compound & symmetry & method & compression modulus [GPa] \\
\hline
Ni2InAlZn5 & Ima2 & ML-r2SCAN+U & 109 \\
Pd₄CuTe & Cmcm, no. 63 & ML-r2SCAN & 143 \\
Ca₂Ni₃RuAs₄ & P4̄m2, no. 115 & ML-r2SCAN & 114 \\
Cs2Ba3H8 & C2/m & ML-r2SCAN & 16.7 \\
LaAgZn₂Y & I4̄m2, no. 119 & ML-r2SCAN & 62 \\
Y₁₆Al₂Sn₃Ru₂Au₉ & P4/mmm, no. 123 & ML-r2SCAN & 85 \\
Ga₂RuOS₂ & I4/mmm, no. 139 & ML-r2SCAN & 117 \\
Li₃MgPt₂H₁₂ & P4̄m2, no. 115 & ML-r2SCAN & 46.4 \\
Ca4ScRhAl2O10 & P21/c & ML-PBEsol & 144 \\
Ti₂SeO₆ & P2₁/c, no. 14 & ML-r2SCAN+U & 82 \\
TiTe2MoO10 & P-1 & ML-r2SCAN & 78 \\
Mn3Al3GeTe5 & C2/m & ML-r2SCAN & 26.3 \\
N₂O₅ & P2₁/c, no. 14 & ML-r2SCAN+rVV10 & 12.6 \\
ScAgSn & P6₃mc, no. 186 & ML-r2SCAN & 85 \\
Zn3MoN4 & I-42m & ML-PBEsol & 168 \\
TiMoGe & P6̄2m, no. 189 & ML-r2SCAN & 185 \\